In2CrZrBaO9 [#2] | ML-evGW0 | estimated band gap 3.93 eV
Mg3GaNiBr4 [P-1] | ML-HSE06 | estimated band gap 0.99 eV